# Output of a DFT surrogate for known or invented materials (not calculations)

With ML-hybrid DFT (HSE06), we obtain for Tm on Co's site in Co2TmTaO6 (Fm-3m) (remark: further charges may be stable; 4f levels left out) a (+/0) donor level above the valence band of 3.49 eV.
Calculations on an Y substitutional on Cd in ordered Cd0.5Zn0.5Te (No. 122) with ML-r²SCAN+rVV10 with HSE06 band edges (remark: further charges may be stable) yield a (+/0) donor level above the valence band of 1.85 eV.
With ML-r²SCAN+rVV10 with HSE06 band edges, we obtain for a Mo substitutional on vanadium in V2O5 (No. 59) (remark: further charges may be stable) a (+/0) donor level above the valence band of 2.60 eV.
With ML-r²SCAN with HSE06 band edges, we obtain for a W substitutional on Ta in HoTaO4 (No. 15) (remark: further charges may be stable; 4f levels left out) a (+/0) donor level above the valence band of 3.87 eV.